# Predictions of a model fitted to DFT

ML-r2SCAN+rVV10 run on dialuminum tritelluride [I41md, No. 109] finished: phonon free energy F_ph(100 K) = 23.5 meV atom⁻¹
ML-r2SCAN run on Re3(PO4)2 [P21/c] finished: energy offset of the next same-spin conduction band = 0.02 eV
ML-r2SCAN run on Ru6CoSc [P4/mmm, No. 123] finished: localized surface plasmon resonance quality factor −ε_1/ε_2 at 633 nm = 0.41
ML-r2SCAN+rVV10 run on Ta5B6(010) [Cmmm] on an AlAs(110) [F-43m] substrate finished: interface dipole barrier = 0.94 eV
ML-r2SCAN+rVV10 run on amorphous Nb96Al4 oxide (remark: a learned potential made the glass) finished: average cation coordination number = 5.47
ML-r2SCAN run on SrNi2S5 [P41212, No. 92] finished: net magnetization = 0.000 μB per atom
ML-r2SCAN+U shifted to the HSE06 gap run on PbCa2CoF8 [P2/m, No. 10] finished: birefringence at 589 nm = 0.0245
ML-r2SCAN+U run on CoMnAsO6 [P-4c2] finished: m_e* in the ab plane = 2.84 m0
ML-r2SCAN run on LaAlMnSi2 [I-4m2, No. 119] finished: logarithmic volume derivative of the magnetic moment = 0.71
ML-r2SCAN run on Sc4CoCu2Al [R-3m] finished: magnetic polarization J = 0.016 T
ML-r2SCAN shifted to the HSE06 gap run on Sr15CdIn16O40 [P2, No. 3] finished: direct optical absorption onset E_onset at 1 μm⁻¹ = 3.22 eV
ML-r2SCAN+rVV10 run on Sc5Y3P8 [R-3m, No. 166] finished: interband part of Im ε(ω) at a photon energy of 2 eV = 12.3
ML-r2SCAN+rVV10 run on non-crystalline Ge0.41Se0.25S0.19Te0.15 (remark: a learned potential made the glass) finished: average bond length = 2.437 Å
ML-r2SCAN+rVV10 run on C18H18N2 [P-1, No. 2] finished: net magnetization = 0.000 μB per atom
ML-r2SCAN+rVV10 run on Cs2HfNiAs2 [P-4m2] finished: max. atomic moment = 0.285 Bohr magnetons
ML-HSE06 run on AgNb7Ni8O16 [R-3m] finished: ρ = 6.99 g/cc